Approximate values from a learned model for known or invented materials

| Formula | Space group | System | Functional | Remark | Result |
|---|---|---|---|---|---|
| BNbO4 | I41/a | - | ML-HSE06 hybrid DFT | - | electronic permittivity 5.15 |
| tetragonal NiF2 (100) deposited on cubic InP (110) | - | - | ML-r2SCAN+rVV10 | this method failed a lab check | work of separation 0.85 J/m² |
| Ca11Pd3Ru | P-4m2 | - | ML-r2SCAN meta-GGA | - | formation energy -0.29 eV per atom |
| CdCu2GeSeTe3 | Cm | praseodymium replacing cadmium, in the growth that favours it most | ML-r2SCAN+rVV10 with HSE06 band edges | further charges may be stable | formation energy with Fermi level in mid gap 1.76 eV |
| fcc Ni (111) on a triclinic Bi4O7 (010) substrate | - | - | ML-r2SCAN+rVV10 with HSE06 band edges | this method failed a lab check | electron barrier 0.75 eV |
| CdCsLiS2 | I-4m2 | - | ML-r2SCAN+rVV10 | - | hole mass 1.41 m_e |
| Al0.5Ga0.5As0.125Sb0.875/InAs0.6875P0.3125 on InAs(001) | - | - | ML-HSE06 with spin–orbit coupling | this method failed a lab check | hole barrier from the first layer into the second 0.42 eV |
| BeCdMg2Te4 | I-42m | - | ML-r2SCAN+rVV10 | - | bulk modulus 44.3 GPa |
| amorphous Ti43Bi37Pb20 oxide | - | - | ML-r2SCAN with HSE06's shift | a learned potential made the glass; this method failed a lab check | estimated Tauc gap 3.47 eV |
| a-Ta0.7Si0.3O1.43P0.61/InAlAs2 gate stack | - | - | ML-r2SCAN with hybrid band edges | a learned potential made the glass; this method failed a lab check | electron barrier 1.04 eV |
| monolayer ZrSe3/RhTe2 | - | - | ML-r2SCAN+rVV10 with HSE06 band edges | this method failed a lab check | electron barrier 0.54 eV |
| interface of β-AlIn0.25Ga0.75O3 with β-Al0.25In0.25Ga1.5O3 (substrate: β-Al1.5In0.5O3(010)) | - | - | an ML model of a dielectric-dependent hybrid with spin–orbit coupling | this method failed a lab check | electron barrier from the first layer into the second -0.63 eV |